These calculated values have been blurred a little, so none is exact

approximate HSE06 gives a vacancy on the O sublattice as a nearest neighbour of the Hf monovacancy in HfZrO4 (space group Pc) (an ordered alloy) (remark: v_Hf–v_O(-4) may not be converged; v_Hf–v_O(-6) may not be converged) a -4/-6 level relative to the VBM of 6.13 eV.